These calculated values have been blurred a little, so none is exact

Si, substitutional antimony next to a silicon interstitial; approximate HSE06 hybrid DFT; trap level E_t − E_v (3+/2+) 0.28 eV
m-ZrO2, germanium-on-zirconium substitution next to a germanium-on-zirconium substitution; approximate HSE06 hybrid DFT; trap level E_t − E_v (1+/0) 0.51 eV